Machine-learning estimates, not calculations

When Cr5B3(101) grown on PrScO3(100) is calculated with ML-predicted r2SCAN+rVV10 (remark: this method failed a lab check: work of separation), the work of separation is 2.4 J/m².
When ZrGe2(021) grown on Au(110) is calculated with ML-predicted r2SCAN+rVV10, the work of separation is 2.2 J/m².
When Im-3m K(100) on Fm-3m HfC(100) is calculated with ML-predicted r2SCAN+rVV10, the work of separation is 0.6 J/m².
When SrNbO3(010) grown on AuBr(001) is calculated with ML-predicted r2SCAN+rVV10 (remark: this method failed a lab check: work of separation), the work of separation is 1 J/m².